crystal; space group; case; functional; remark; result
cubic La(110)/Rb2P3(111); -; -; ML-r²SCAN+rVV10 with HSE06 band edges; this method failed a lab check; electron barrier 0.31 eV
FeNi/diamond(111); -; -; ML-r²SCAN with HSE06 band edges; this method failed a lab check; electron barrier 4.27 eV
ZnTlCrS4; Imma; (110) slab, from the bulk band edges; ML-HSE06; -; ionization potential 6.23 eV
amorphous Si42Al32Ti26 oxide; -; -; an ML model of a learned potential; -; density 2.73 g/cm³
Si–Al0.875Ga0.125As0.25P0.75 heterointerface, pseudomorphic on GaAs(110); -; -; ML-HSE06 with spin–orbit coupling; this method failed a lab check; electron barrier from the first layer into the second 0.27 eV
Pd3Ag6C2; P-1; (001) slab; ML-r²SCAN; -; work function 4.35 eV
AgMnYO4; P-1; -; ML-r²SCAN+U; -; energy of formation -2.27 eV per atom
RbK2La(PO4)2; P-3m1; Rb on the K site, in the growth that favours it most; ML-r²SCAN with HSE06 band edges; further charges may be stable; formation energy with Fermi level in mid gap -0.01 eV
Tm2TiNbCo3Si6; R3m; (11-20) slab; ML-r²SCAN; -; surface energy 1.95 J/m²
Dy2NiPtO6; P6_3/mmc; -; ML-r²SCAN+U; -; hole mass 2.35 m_e
Zr2Te; P6_3/mmc; Te–Zr exchange defect, charge: 0; ML-r²SCAN; -; energy to exchange two nearby atoms 3.76 eV
YAg5Ga7; Imm2; Y–Ag exchange defect, charge: 0; ML-r²SCAN; -; energy to exchange two nearby atoms 1.55 eV
Ca10Mg3Al4Cu2; Pm; (001) slab; ML-RPBE; -; adsorption energy of N by RPBE -1.18 eV
Ta2FeRuAs2; Pm; -; ML-r²SCAN; -; bulk modulus 211 GPa
P63/mmc Lu(0001) on Fm-3m CaO(100); -; -; ML-r²SCAN+rVV10 with HSE06 band edges; this method failed a lab check; electron barrier 0.71 eV
RuZn3 on Si(001); -; -; ML-r²SCAN with HSE06 band edges; this method failed a lab check; electron barrier 0.48 eV
Sc2MgO; P6_3/mmc; -; ML-r²SCAN+rVV10; -; bulk modulus 84 GPa
K2PrSbS4; P21/c; -; ML-r²SCAN and r²SCAN+rVV10; -; static permittivity 14.6
Fe3Al9Si; P6_3/mmc; (0001) slab; ML-r²SCAN; -; work function 4.17 eV
Ca2Cu6B; Fm-3m; -; ML-r²SCAN; -; mean linear thermal expansion at 300 K 17.0 ppm/K
Y2Ni2Au; P4/mbm; (100) slab; ML-r²SCAN; -; work function 3.43 eV
amorphous P25.6Hf3.5O70.9; -; -; ML-r²SCAN+rVV10; a learned potential made the glass; Young's modulus 59 GPa
Y6As3P2S; C2/m; -; ML-r²SCAN; -; bulk modulus 87 GPa
amorphous Zr29.9Si8O34.8N27.3; -; -; ML-r²SCAN+rVV10; a learned potential made the glass; Young's modulus 145 GPa